Estimates for ideal, clean interfaces

According to ML-estimated r²SCAN+rVV10, a half-Heusler YNiSb(110)/monoclinic PbTi3O7(100) junction has a W_sep of 1.57 J/m^2.